Surrogate-model predictions

ML-estimated r2SCAN+rVV10 predicts that P63/mmc WB2(10-12) on Cmcm VB(010) has a work of separation per unit area of 5.3 J/m^2. ML-estimated r2SCAN+rVV10 predicts that cubic cobalt(110) on a cubic NdCd(110) substrate has a work of separation per unit area of 3.2 J/m^2. ML-estimated r2SCAN+rVV10 gives Fm-3m TiC(100) on Fm-3m InTe(110) a work of separation per unit area of 0.7 J/m^2. ML-estimated r2SCAN+rVV10 gives P63/mmc Nd(0001) on Pm-3m MgAu(110) a work of separation per unit area of 2.1 J/m^2. ML-estimated r2SCAN+rVV10 gives orthorhombic CaAg(001) on a tetragonal CaGeN2(001) substrate (remark: this method failed a lab check: work of separation) a work of separation per unit area of 1.9 J/m^2. ML-estimated r2SCAN+rVV10 gives the platinum(111)–titanium monosilicide (110) interface (remark: this method has passed no lab check, and failed one on pairs that react) an interface separation energy of 4.3 J/m^2. ML-estimated r2SCAN+rVV10 predicts that hexagonal rhodium monotelluride (10-10) on an orthorhombic cesium lead bromide (010) substrate (remark: this method failed a lab check: work of separation) has a work of separation per unit area of 0.3 J/m^2. ML-estimated r2SCAN+rVV10 gives tetragonal Mn2Au(110) on a rhombohedral nickel subsulfide (10-11) substrate a work of separation per unit area of 1.9 J/m^2. ML-estimated r2SCAN+rVV10 gives orthorhombic iridium monosilicide (011) on a hexagonal SrAg5(10-10) substrate a work of separation per unit area of 2.4 J/m^2. ML-estimated r2SCAN+rVV10 predicts that orthorhombic trinickel boride (010) on a monoclinic tantalum diarsenide (10-1) substrate has a work of separation per unit area of 3.4 J/m^2. ML-estimated r2SCAN+rVV10 gives cubic sodium(111) on an orthorhombic iron diarsenide (001) substrate (remark: this method failed a lab check: work of separation) a work of separation per unit area of 1.4 J/m^2. ML-estimated r2SCAN+rVV10 predicts that hexagonal YCo5(10-10) on a trigonal magnesium bromide (0001) substrate (remark: this method failed a lab check: work of separation) has a work of separation per unit area of 0.4 J/m^2. ML-estimated r2SCAN+rVV10 predicts that cubic nickel disilicide (111) on a cubic neodymium hexaboride (111) substrate has a work of separation per unit area of 1.6 J/m^2. ML-estimated r2SCAN+rVV10 gives hexagonal titanium(10-10) on a cubic ZrRu(100) substrate a work of separation per unit area of 5.6 J/m^2. ML-estimated r2SCAN+rVV10 gives Fm-3m HgPo(100) on I4/mcm Hf2Ge(101) a work of separation per unit area of 2 J/m^2. ML-estimated r2SCAN+rVV10 gives Fm-3m Al(111) on P-3m1 Sb2Te(0001) a work of separation per unit area of 0.7 J/m^2.